Predictions of a model fitted to DFT for known or invented materials (not calculations)

Crystal; Method; Remark; Result
a-Se52Ge32Ga9S7; ML-r2SCAN+D3; a learned potential made the glass; predicted band gap E_g excluding band-tail states 1.70 eV
amorphous Ge57Sb3Te40; ML-r2SCAN+D3; a learned potential made the glass; predicted band gap E_g excluding band-tail states 1.01 eV
amorphous Sr56Si44 oxynitride with 5% N; ML-HSE06; a learned potential made the glass; predicted gap with tail states 4.60 eV
a-Si0.91Sr0.09O1.46N0.3; ML-HSE06; a learned potential made the glass; predicted gap with tail states 4.68 eV
a-Te40Se25Ga24Sb11; ML-r2SCAN+D3; a learned potential made the glass; predicted band gap E_g excluding band-tail states 1.28 eV
a-S44Ge30Si18Se8; ML-HSE06; a learned potential made the glass; predicted band gap E_g excluding band-tail states 2.33 eV
a-Se70Ge23Sb7; ML-r2SCAN+D3; a learned potential made the glass; predicted band gap E_g excluding band-tail states 1.73 eV
a-Al2O3-La2O3 (molar ratio 73:27); ML-r²SCAN; a learned potential made the glass; predicted gap with tail states 4.13 eV
a-Te61Ga32Ge7; ML-HSE06; a learned potential made the glass; predicted band gap E_g excluding band-tail states 1.58 eV
a-Sc2O3–Al2O3–SiO2 (37 mol% Sc2O3, 31.1 mol% Al2O3, 31.9 mol% SiO2); ML-r²SCAN; a learned potential made the glass; predicted gap with tail states 4.21 eV
glassy Y₃₉.₃La₂.₅O₄₈.₈N₉.₃; ML-HSE06; a learned potential made the glass; predicted gap with tail states 3.50 eV
a-Se54Ge25S21; ML-r2SCAN+D3; a learned potential made the glass; predicted band gap E_g excluding band-tail states 1.94 eV
amorphous Si67Mg28Y5 oxide; ML-r²SCAN; a learned potential made the glass; predicted gap with tail states 4.48 eV
a-Si0.62Y0.38O1.25N0.37; ML-HSE06; a learned potential made the glass; predicted gap with tail states 4.66 eV
amorphous Si55Ti37Ta8 oxide; ML-r²SCAN; a learned potential made the glass; predicted gap with tail states 3.33 eV
amorphous Ge35As14Se21S30; ML-HSE06; a learned potential made the glass; predicted band gap E_g excluding band-tail states 2.11 eV
a-SiO2–Sc2O3–TiO2 (75 mol% SiO2, 8.7 mol% Sc2O3, 16.3 mol% TiO2); ML-r²SCAN; a learned potential made the glass; predicted gap with tail states 3.41 eV
a-SiO2–Ta2O5–SrO (60.6 mol% SiO2, 21.2 mol% Ta2O5, 18.2 mol% SrO); ML-r²SCAN; a learned potential made the glass; predicted gap with tail states 3.96 eV
amorphous Ga66Y34 oxide; ML-HSE06; a learned potential made the glass; predicted gap with tail states 4.48 eV
a-Si0.68Ta0.19Y0.13O1.12N0.6; ML-r²SCAN; a learned potential made the glass; predicted gap with tail states 2.68 eV
a-Se42Ga34Si15Te9; ML-HSE06; a learned potential made the glass; predicted band gap E_g excluding band-tail states 2.35 eV
amorphous Ti53Si41Al6 oxide; ML-HSE06; a learned potential made the glass; predicted gap with tail states 4.30 eV
a-Y2O3–TiO2–SiO2–La2O3 (28.7 mol% Y2O3, 54.7 mol% TiO2, 12 mol% SiO2, 4.7 mol% La2O3); ML-r²SCAN; a learned potential made the glass; predicted gap with tail states 3.39 eV
a-Se88Sb7Ge5; ML-HSE06; a learned potential made the glass; predicted band gap E_g excluding band-tail states 2.02 eV
amorphous As65Al28Ti7 oxide; ML-r²SCAN; a learned potential made the glass; predicted gap with tail states 3.32 eV
a-Te79Sb16Ge5; ML-r2SCAN+D3; a learned potential made the glass; predicted band gap E_g excluding band-tail states 0.85 eV
a-Si25Te75; ML-HSE06; a learned potential made the glass; predicted band gap E_g excluding band-tail states 1.66 eV
a-SiO2-TiO2 (molar ratio 83:17); ML-HSE06; a learned potential made the glass; predicted gap with tail states 5.22 eV
a-Ga34Ge30Se21Si15; ML-HSE06; a learned potential made the glass; predicted band gap E_g excluding band-tail states 1.86 eV
a-SiO2–Sc2O3–Al2O3–Ta2O5 (78.8 mol% SiO2, 13.9 mol% Sc2O3, 4.8 mol% Al2O3, 2.4 mol% Ta2O5); ML-HSE06; a learned potential made the glass; predicted gap with tail states 5.58 eV
a-MgO–SiO2 (69 mol% MgO, 31 mol% SiO2); ML-r²SCAN; a learned potential made the glass; predicted gap with tail states 3.99 eV
amorphous Ti62Si28Sr10 oxide; ML-HSE06; a learned potential made the glass; predicted gap with tail states 4.25 eV